Task: estimate the ML-r2SCAN+rVV10 result for KYMgCdSe$_2$S$_2$ (space group R3m).
Answer: hole mass 0.94 m_e